Provenance: each value below was estimated by a machine-learned model emulating the named method, and none was calculated or measured. Some random noise has been added.

Method: estimated HSE06; property: pair binding energy; structure: a complex of the S interstitial and substitutional Ag on the Si site at nearest-neighbour separation in Si (Fd-3m) (remark: all defects neutral); value: 1.0 eV.
Applied to the nearest-neighbour pair of the Nb_Y substitutional defect and substitutional Pt on the Y site in Y2O3 (Ia-3), estimated HSE06 gives the pairing energy (isolated neutral defects minus neutral pair, positive if bound) as 1.4 eV.
Question: For the Ga_Si substitutional defect at the SiGe(001) face beneath a layer of Rh (fcc) (remark: an idealized interface), what is the segregation energy (minimum dopant energy over interface sites minus its energy within the semiconductor) in estimated r2SCAN? Answer: about -0.4 eV.
The neutral-pair binding energy that estimated HSE06 assigns to a single In atom replacing Ge with In at a site normally held by Ge as its nearest neighbour in SiGe (F-43m) is 0.4 eV.
Here the pair binding energy for TiO2 (P42/mnm) containing an interstitial Zn atom and a single Hf atom replacing Ti as nearest neighbours (remark: all defects neutral) is given by estimated HSE06 as 1.0 eV.
The capture energy (drop in energy on adding one neutral interstitial to the neutral cluster) obtained with estimated HSE06 for the defect in Si (Fd-3m) made by adding interstitial Cr to a cluster of one S substituted next to a vacancy is 2.7 eV.
The estimated r2SCAN work of separation (relaxed, with the impurity staying on whichever surface gives the lower energy) for the interface between Ti(0001) and VSi-ended V3Si(001) (A15 structure) containing 12.8 atoms/nm² of H (remark: not checked against measurements) is 3.02 J/m2.
Evaluating the relaxed work of adhesion for ZrO2(001) (baddeleyite structure) coated with In(101), with 4.5 atoms/nm² of B at the boundary (remark: not checked against measurements) with estimated r2SCAN gives 0.1 J/m2.
Estimated HSE06 | a vacancy on the Si sublattice and Na occupying one Si site in adjacent positions in the SiGe lattice | binding energy (separated minus paired, all defects neutral) | 2.3 eV
The defect-pair binding energy (all species neutral, positive for attraction) for a complex of Au at a site normally held by Si and Sc occupying one Si site at nearest-neighbour separation in hafnon, HfSiO4, according to estimated HSE06, is 0.71 eV.
As for NiAl(110)/C49-type HfSi2(101) with 9.4e14 atoms/cm² of Cl between film and substrate (remark: not checked against measurements), the separation energy per unit area (after relaxation, impurity kept on the side that minimizes the energy) with estimated r2SCAN comes out at about 0.44 J/m2.
As for one As atom in place of a host O atom in the first coordination shell of the N_O substitutional defect in BeO, the neutral-pair binding energy (positive when the pair is more stable than its separate neutral parts) with estimated HSE06 comes out at 2.4 eV.
If you need the interstitial trapping energy (energy before capture minus energy after, neutral charge states throughout) for an interstitial Co atom bound to a monovacancy with three Ga substituted in its first shell in Ge, estimated HSE06 gives 2.8 eV.
The neutral-pair binding energy (positive when the pair is more stable than its separate neutral parts) for Au occupying one In site with the S_i defect as its nearest neighbour in InP, according to estimated HSE06, is 0.4 eV.
